Surrogate-model predictions

compound; theory; interfacial work of separation [J/m2]
P6/mmm ZrB2(10-11) on top of Fm-3m LaBi(100); ML-predicted r2SCAN+rVV10; 2.01
R-3c LaCuO3(10-14) on top of P6/mmm YSi2(10-11); ML-predicted r2SCAN+rVV10; 3.34